{"compound": "Cs3KAg2H6", "space_group": "P-3m1", "method": "ML-HSE06", "estimated band gap [eV]": 2.93}
{"compound": "SrBi2S4", "space_group": "R-3m", "method": "ML-HSE06", "estimated band gap [eV]": 1.70}
{"compound": "Ge2H12F6N6Zr", "space_group": "P-1", "method": "ML-HSE06", "estimated band gap [eV]": 5.85}
{"compound": "VP2O7", "space_group": "P21", "method": "ML-HSE06", "estimated band gap [eV]": 2.69}
{"compound": "Sn2SiSe4", "space_group": "Pnma", "method": "ML-HSE06", "estimated band gap [eV]": 1.48}
{"compound": "Na2CrTe2", "space_group": "Pnnm", "method": "ML-evGW0", "estimated band gap [eV]": 1.64}
{"compound": "Sr2MnSc3S8", "space_group": "R-3m", "method": "ML-HSE06", "estimated band gap [eV]": 0.10}
{"compound": "Cd2Lu3IrS8", "space_group": "R-3m", "method": "ML-HSE06", "estimated band gap [eV]": 2.13}
{"compound": "CaPbS3", "space_group": "P-1", "method": "ML-HSE06", "estimated band gap [eV]": 1.49}
{"compound": "CuPdFeO4", "space_group": "Imma", "method": "ML-HSE06", "estimated band gap [eV]": 0.84}
{"compound": "Mg3SiN3H", "space_group": "C2/c", "method": "ML-HSE06", "estimated band gap [eV]": 4.11}
{"compound": "WNiBN", "space_group": "P4/nmm", "method": "ML-HSE06", "estimated band gap [eV]": 0.00}
{"compound": "ScAl6N7", "space_group": "P63", "method": "ML-HSE06", "estimated band gap [eV]": 5.12}
{"compound": "HgCd4S5", "space_group": "P4/m", "method": "ML-GW (G₀W₀@r2SCAN)", "estimated band gap [eV]": 1.77}
{"compound": "BaY2ZnO5", "space_group": "I4/mcm", "method": "ML-HSE06", "estimated band gap [eV]": 4.79}
{"compound": "Y2CuTiO6", "space_group": "Pmc21", "method": "ML-HSE06", "estimated band gap [eV]": 3.13}
{"compound": "CaSiAs2S6", "space_group": "C2", "method": "ML-GW (G₀W₀@HSE06)", "estimated band gap [eV]": 3.73}
{"compound": "GaNbO4 (gallium niobate)", "space_group": "I-4", "method": "ML-HSE06", "estimated band gap [eV]": 6.22}
{"compound": "CaNaIn2Br6", "space_group": "R-3", "method": "ML-HSE06", "estimated band gap [eV]": 1.30}
{"compound": "KTlGeSeS2", "space_group": "P-1", "method": "ML-DD-r2SCANH with spin-orbit coupling", "estimated band gap [eV]": 2.97}
{"compound": "LaBiO3", "space_group": "C2/c", "method": "ML-HSE06", "estimated band gap [eV]": 4.26}
{"compound": "Mg2Sc6PSe4S3", "space_group": "P4/mmm", "method": "ML-HSE06", "estimated band gap [eV]": 0.00}
{"compound": "Se9H14Br2O2", "space_group": "P-1", "method": "ML-HSE06", "estimated band gap [eV]": 2.40}
{"compound": "CaSnF6", "space_group": "R-3", "method": "ML-DD-r2SCANH with spin-orbit coupling", "estimated band gap [eV]": 11.26}
{"compound": "SrHg7Zn8Se8S8", "space_group": "R3m", "method": "ML-HSEsol", "estimated band gap [eV]": 1.15}
{"compound": "La2Si2O7 (lanthanum disilicate)", "space_group": "P1", "method": "an ML model of an optimally tuned hybrid with spin-orbit coupling", "estimated band gap [eV]": 8.03}
{"compound": "Ga3CuN2", "space_group": "P63/mmc", "method": "ML-HSE06", "estimated band gap [eV]": 0.00}
{"compound": "NiAlO(BO3)", "space_group": "Pmc21", "method": "ML-HSE06", "estimated band gap [eV]": 4.73}
{"compound": "Ba2La12Co2Sb6Te9", "space_group": "I4/mmm", "method": "ML-HSE06", "estimated band gap [eV]": 0.00}
{"compound": "C3H12N12O2", "space_group": "P-1", "method": "ML-HSE06", "estimated band gap [eV]": 4.61}
{"compound": "CaEu6GdMg8O16", "space_group": "Pm", "method": "ML-HSE06", "estimated band gap [eV]": 1.22}
{"compound": "BaAgN", "space_group": "P-62m", "method": "ML-HSE06 with spin-orbit coupling", "estimated band gap [eV]": 0.33}